Estimated by a model fitted to DFT

{"formula": "film of ZrRh3 (100) (Pm-3m) on TiIr3 (111) (Pm-3m)", "xc": "ML-r2SCAN+rVV10", "ideal work of separation [J/m^2]": 4.8}
{"formula": "W (110) bonded to N-ended Ti3AlN (111)", "xc": "ML-r2SCAN+rVV10", "remark": "this method has passed no lab check, and failed one on pairs that react", "ideal work of separation [J/m^2]": 4.8}
{"formula": "film of BaTe (100) (Fm-3m) on ZrO2 (100) (P4_2/nmc)", "xc": "ML-r2SCAN+rVV10", "ideal work of separation [J/m^2]": 0.5}
{"formula": "Ba (110) bonded to β-gallia-structured Ga2O3 (010)", "xc": "ML-r2SCAN+rVV10", "remark": "this method failed a lab check: a work of adhesion's change between two substrates", "ideal work of separation [J/m^2]": 2.8}
{"formula": "film of Zr (0001) (P6_3/mmc) on ScRh3 (110) (Pm-3m)", "xc": "ML-r2SCAN+rVV10", "ideal work of separation [J/m^2]": 5.2}
{"formula": "film of Hf2Si (211) (I4/mcm) on CuAu (110) (P4/mmm)", "xc": "ML-r2SCAN+rVV10", "ideal work of separation [J/m^2]": 3.7}
{"formula": "film of Ir (110) (Fm-3m) on Ca2PI (0001) (R-3m)", "xc": "ML-r2SCAN+rVV10", "remark": "this method failed a lab check: work of separation", "ideal work of separation [J/m^2]": 0.7}
{"formula": "Pnma PtSi(100) on Cmcm ScGe(010)", "xc": "ML-r2SCAN+rVV10", "ideal work of separation [J/m^2]": 2.6}
{"formula": "film of ScAl3N4 (010) (Cm) [wurtzite (11-20)] on BiGaO3 (001) (Pcca)", "xc": "ML-r2SCAN+rVV10", "ideal work of separation [J/m^2]": 1.8}
{"formula": "Pm-3m MgAu(111) on P4/mmm TiAl(110)", "xc": "ML-r2SCAN+rVV10", "ideal work of separation [J/m^2]": 2.4}
{"formula": "film of Mo3Ga (111) (Pm-3n) on PtSi (100) (Pnma)", "xc": "ML-r2SCAN+rVV10", "ideal work of separation [J/m^2]": 4.5}
{"formula": "film of LaH2 (110) (Fm-3m) on NbAs (103) (I4_1md)", "xc": "ML-r2SCAN+rVV10", "ideal work of separation [J/m^2]": 1.6}
{"formula": "film of GaP (110) (F-43m) on Mg2Si (110) (Fm-3m)", "xc": "ML-r2SCAN+rVV10", "ideal work of separation [J/m^2]": 1.2}
{"formula": "film of LaMg3 (111) (Fm-3m) on Hf (0001) (P6_3/mmc)", "xc": "ML-r2SCAN+rVV10", "ideal work of separation [J/m^2]": 2.5}
{"formula": "film of GdScO3 (110) (Pnma) on Ca3Ti2O7 (110) (Cmc2_1)", "xc": "ML-r2SCAN+rVV10", "ideal work of separation [J/m^2]": 2.4}
{"formula": "film of VH2 (110) (Fm-3m) on MoP (10-10) (P-6m2)", "xc": "ML-r2SCAN+rVV10", "ideal work of separation [J/m^2]": 2.7}
{"formula": "film of InTe (111) (Fm-3m) on K2SO4 (100) (Pnma)", "xc": "ML-r2SCAN+rVV10", "remark": "this method failed a lab check: work of separation", "ideal work of separation [J/m^2]": 0.2}
{"formula": "film of SrCN2 (01-12) (R-3m) on Ba3As2O8 (01-12) (R-3m)", "xc": "ML-r2SCAN+rVV10", "ideal work of separation [J/m^2]": 1.1}
{"formula": "film of NiGe (001) (Pnma) on V3Si (100) (Pm-3n)", "xc": "ML-r2SCAN+rVV10", "ideal work of separation [J/m^2]": 3.6}
{"formula": "Cmcm NbB(001) on C2/m Ni3Sn4(20-1)", "xc": "ML-r2SCAN+rVV10", "ideal work of separation [J/m^2]": 3.2}
{"formula": "film of PaAs2 (001) (P4/nmm) on Pd3Te2 (110) (Cmcm)", "xc": "ML-r2SCAN+rVV10", "ideal work of separation [J/m^2]": 1.4}
{"formula": "film of Mo5Si3 (100) (I4/mcm) on V3Sb (100) (Pm-3n)", "xc": "ML-r2SCAN+rVV10", "ideal work of separation [J/m^2]": 4.4}
{"formula": "film of Pr (0001) (P6_3/mmc) on Y3TaO7 (110) (C222_1)", "xc": "ML-r2SCAN+rVV10", "remark": "this method failed a lab check: work of separation", "ideal work of separation [J/m^2]": 1.9}
{"formula": "film of YbHg (110) (Pm-3m) on WB2 (10-12) (P6_3/mmc)", "xc": "ML-r2SCAN+rVV10", "ideal work of separation [J/m^2]": 2.5}
{"formula": "I4/mmm OsAl2(101) on C2/c ZrMo2O8(11-1)", "xc": "ML-r2SCAN+rVV10", "ideal work of separation [J/m^2]": 1.9}
{"formula": "Im-3m Li(100) on P-3m1 SrMg2As2(10-11)", "xc": "ML-r2SCAN+rVV10", "remark": "this method failed a lab check: work of separation", "ideal work of separation [J/m^2]": 0.8}
{"formula": "film of YB6 (110) (Pm-3m) on Ag (110) (Fm-3m)", "xc": "ML-r2SCAN+rVV10", "ideal work of separation [J/m^2]": 2.2}
{"formula": "Ca(111) on YTaO4(−111) (M′-fergusonite structure)", "xc": "ML-r2SCAN+rVV10", "remark": "this method failed a lab check: a work of adhesion's change between two substrates", "ideal work of separation [J/m^2]": 1.1}
{"formula": "film of Hf3Al3C5 (0001) (P6_3/mmc) on TiSi (110) (Pnma)", "xc": "ML-r2SCAN+rVV10", "ideal work of separation [J/m^2]": 2.4}
{"formula": "P63/mmc Mg(10-10) on I4/mcm W2B(211)", "xc": "ML-r2SCAN+rVV10", "ideal work of separation [J/m^2]": 2.9}
{"formula": "Fm-3m K2O(110) on F-43m InSb(100)", "xc": "ML-r2SCAN+rVV10", "ideal work of separation [J/m^2]": 1.1}
{"formula": "film of Ni3B (010) (Pnma) on Bi2GeTe4 (0001) (R-3m)", "xc": "ML-r2SCAN+rVV10", "remark": "this method failed a lab check: work of separation", "ideal work of separation [J/m^2]": 1.8}